Neural-network predictions:

Calculations on Cu3Pd2Rh3 (space group C2/m) with ML-HSE06 yield a predicted band gap of 0.00 eV.
Calculations on Ag3NbO4 (space group R3c) with ML-HSE06 yield a predicted band gap of 2.38 eV.
Calculations on ClNdO4Sr2 (space group P21/c) with ML-HSE06 (remark: 4f levels left out) yield a predicted band gap of 5.03 eV.
Calculations on ordered W0.5Mo0.5TeS (space group Pmma) with ML-HSE06 yield a predicted band gap of 0.84 eV.
Calculations on CaMgBiI (space group P3m1) with ML-HSE06 yield a predicted band gap of 1.90 eV.
Calculations on ordered Hg0.5Mg0.5Te (space group P-4m2) with ML-GW (G₀W₀@r²SCAN) yield a predicted band gap of 1.63 eV.
Calculations on BiGa8Sb7 (space group F-43m) with ML-HSE06 yield a predicted band gap of 0.40 eV.
Calculations on C9H16Al10O (space group P-1) with ML-HSE06 yield a predicted band gap of 4.15 eV.
With ML-HSE06, we obtain for BiO6TaZr (space group P-31c) a predicted band gap of 3.48 eV.
Calculations on Cu2HgSiS2Se2 (space group C2) with ML-HSE06 with spin-orbit coupling yield a predicted band gap of 1.24 eV.
Calculations on C8H24Cl6S2Re (space group Fm-3m) with ML-HSE06 yield a predicted band gap of 3.19 eV.
Calculations on Au2InTe3 (space group Cc) with ML-HSE06 yield a predicted band gap of 0.00 eV.
With ML-HSE06, we obtain for AgCrMnS2Se2 (space group P-1) a predicted band gap of 0.06 eV.
Calculations on Br6Mg2Ni (space group P-31m) with ML-HSE06 yield a predicted band gap of 3.92 eV.
With ML-HSE06, we obtain for Hf9La20N32 (space group R32) a predicted band gap of 1.32 eV.
With ML-HSE06, we obtain for ReSe12Te2V (space group P21) a predicted band gap of 1.24 eV.
Calculations on AgGa3P2Se2 (space group Fmm2) with ML-DD-r²SCANH with spin-orbit coupling yield a predicted band gap of 1.46 eV.
Calculations on As2Cu4O9 (space group P21/c) with an ML model of an optimally tuned hybrid with spin-orbit coupling yield a predicted band gap of 3.92 eV.
Calculations on Bi(ClO4)3 (space group Imm2) with ML-HSE06 yield a predicted band gap of 5.26 eV.
Calculations on CsLaSe3Zn (space group Cmcm) with ML-HSE06 yield a predicted band gap of 3.10 eV.
With ML-DD-r²SCANH with spin-orbit coupling, we obtain for Ce3Ga4O16SiTh (space group P-1) a predicted band gap of 4.26 eV.
With ML-HSE06, we obtain for Ca2O6WZn (space group R-3) a predicted band gap of 4.56 eV.
Calculations on Sc8Sb4S3 (space group R-3m) with ML-HSE06 yield a predicted band gap of 0.00 eV.
With ML-HSE06, we obtain for CoF12Na2PtTl2 (space group P3m1) a predicted band gap of 2.77 eV.
With ML-HSE06 with spin-orbit coupling, we obtain for Cd4Se3 (space group R-3m) a predicted band gap of 0.04 eV.
Calculations on Rb2PtSeS (space group Imm2) with ML-HSE06 yield a predicted band gap of 2.24 eV.
With ML-HSE06, we obtain for BaHf6Ti14O35 (space group P-1) a predicted band gap of 1.73 eV.
With ML-HSE06, we obtain for ZnInRhO4 (space group Imma) a predicted band gap of 2.51 eV.
Calculations on luzonite-type In0.25Ga0.75N with ML-HSE06 yield a predicted band gap of 2.12 eV.
With ML-HSE06, we obtain for F4SnSr (space group Pbcn) a predicted band gap of 4.69 eV.
Calculations on C6InO12 (space group C2/m) with ML-HSE06 yield a predicted band gap of 3.12 eV.
Calculations on F4Mn (space group P21/c) with ML-HSE06 yield a predicted band gap of 4.25 eV.